Properties predicted by machine learning for real and hypothetical materials.

formula, space group, functional, bulk modulus B [GPa]
SrOPaSe2, P4/nmm, ML-r2SCAN+rVV10, 69
Co2SiN3, Cmc2_1, ML-r2SCAN+D4, 187
Sr5Sn2As, I-42m, ML-r2SCAN, 30.7
HoTaB4, P6/mmm, ML-r2SCAN, 240
Sr2Cu4Ga3Sn, P-4m2, ML-r2SCAN, 69
Cd6InP4I3, Fm-3m, ML-r2SCAN+rVV10, 48.9
Na13Nb4O17, P-1, ML-r2SCAN, 66
ScPd4Ge, C2/m, ML-r2SCAN, 151